Estimated by a model fitted to DFT

Within surrogate HSE06, interstitial F directly beside a single As atom replacing Hf in HfO2 (Pca21) is found to have a binding energy (positive if they attract) (As_Hf(+1) + F_i(+1) → As_Hf–F_i(+2)) of 0.25 eV. Be at an interstitial site paired with substitutional Pt on the Si site at nearest-neighbour distance in diamond cubic Si (Fd-3m) was studied in surrogate HSE06, where its reaction energy gain for Pt_Si(0) + Be_i(+1) → Pt_Si–Be_i(+1) equals 1.18 eV.